Estimates from a network trained on simulations.

At the ML-r2SCAN with HSE06 band edges level, ScAl3 on GaSb(001) (remark: this method failed a lab check) shows an electron barrier height of 0.26 eV.

According to ML-r2SCAN with HSE06 band edges, Hf₂Ga₃/germanium(110) (remark: this method failed a lab check) has an electron barrier height of 0.49 eV.

According to ML-r2SCAN with HSE06 band edges, trivanadium silicide/β-Ga₂O₃(100) (remark: this method failed a lab check) has an electron barrier height of 0.22 eV.

At the ML-r2SCAN with HSE06 band edges level, HfSn on Ge(111) (remark: this method failed a lab check) shows an electron barrier height of 0.48 eV.

According to ML-r2SCAN with HSE06 band edges, La3S4 on Si(001) (remark: this method failed a lab check) has an electron barrier height of 0.17 eV.

According to ML-r2SCAN with HSE06 band edges, rhodium dioxide/zinc oxide (000-1) (remark: this method failed a lab check) has an electron barrier height of 1.52 eV.

At the ML-r2SCAN with HSE06 band edges level, niobium dihydride/AlGaN₂(000-1) (remark: this method failed a lab check) shows an electron barrier height of 2.28 eV.

According to ML-r2SCAN with HSE06 band edges, MoAl₅/c-BN(110) (remark: this method failed a lab check) has an electron barrier height of 2.66 eV.

At the ML-r2SCAN with HSE06 band edges level, HfH2 on Ge(111) (remark: this method failed a lab check) shows an electron barrier height of 0.49 eV.

At the ML-r2SCAN with HSE06 band edges level, LaRu₂/zinc sulfide (110) (remark: this method failed a lab check) shows an electron barrier height of 0.91 eV.

According to ML-r2SCAN with HSE06 band edges, HfGe2 on ZnO(0001) (remark: this method failed a lab check) has an electron barrier height of -0.90 eV.

At the ML-r2SCAN with HSE06 band edges level, LaNi₃/silicon(111) (remark: this method failed a lab check) shows an electron barrier height of 0.41 eV.

At the ML-r2SCAN with HSE06 band edges level, Y₂Au/silicon(100), with interfacial N (remark: this method failed a lab check) shows an electron barrier height of 0.13 eV.

According to ML-r2SCAN with HSE06 band edges, Nb₃Ga/SiGe(100) (remark: this method failed a lab check) has an electron barrier height of 0.51 eV.

At the ML-r2SCAN with HSE06 band edges level, ScNi₂/cadmium telluride (001) (remark: this method failed a lab check) shows an electron barrier height of 0.29 eV.